Machine-learning estimates for known or invented materials

crystal, symmetry, system, method, remark, result
non-crystalline AlZrBaSiOx (Al:Zr:Ba:Si = 48:26:22:4), -, -, ML-DFT-r2SCAN, a learned potential made the glass, static dielectric constant 12
SrSn3Sb4, Pnma, "neutral Sb vacancy, Sb-rich", ML-r²SCAN+rVV10, -, E_f 1.3 eV
RuPtBi6, P4/mnc, "Pt and Bi on each other's sites, charge: 0", ML-r²SCAN+rVV10, -, energy required to interchange two atoms on nearby lattice sites 2.6 eV
Mn6Mo5Cr, P-1, -, ML-DFT-r2SCAN, -, plasma frequency 2.7 eV